# Output of a DFT surrogate (not calculations)

When amorphous titanium-antimony-tellurium (40 at.% Ti, 24 at.% Sb and 36 at.% Te) is calculated with ML-r2SCAN+rVV10 (remark: a learned potential made the glass), the material density is 5.6 g cm⁻³.
When MgAs2 (P-1) (absolute temperature 300 K) is calculated with ML-r2SCAN+U, the lattice thermal conductivity κl in the absence of isotopic disorder is 5 W/m-K.
We ran an ML model of a dielectric-dependent hybrid + spin-orbit coupling on the junction between sodium tantalate and strontium hafnate, coherently strained to (001)-oriented PrScO3 (remark: this method failed a lab check) and found that its VBM of the first layer relative to the second layer is 0.4 eV.
We ran ML-r²SCAN on the TaV2/AlGaSb2(001) interface and found that its interface energy per unit area is 0.6 J m⁻².
When CdNa2Se2 (Ibam) is calculated with ML-TASK, the predicted bandgap is 3.1 eV.
We ran ML-r²SCAN on amorphous Si23.9Ta9.8O54.4N11.9 (remark: a learned potential made the glass) and found that its predicted electronic gap counting tail states is 2.7 eV.
We ran ML-HSE06 on Fr2(OH)Br (P21/m) and found that its predicted bandgap is 4.3 eV.
We ran ML-r²SCAN on the AuZn/SiGe(110) interface and found that its interface energy per unit area is 0.8 J m⁻².
We ran an ML model of the study of a defect (r2SCAN, against HSE06's band edges) on interstitial Mg in InZr2TiN5 (Cmcm) (remark: further charges may be stable) and found that its defect formation energy at mid-gap under the most favorable growth conditions is 1.5 eV.
We ran ML-HSE06 on Gd2Te2S (R-3m) and found that its predicted bandgap is 1.4 eV.
When Fm-3m RbI(110) on Pm-3m YbHg(110), fit 2 is calculated with ML-r2SCAN+rVV10 (remark: this method failed a lab check), the W_sep is 0.5 J m⁻².
We ran ML-r2SCAN+rVV10 on MgBi4S7 (Cm) and found that its average LTC at 300 K excluding isotope scattering, from r2SCAN Boltzmann transport calculations is 1.2 W/m-K.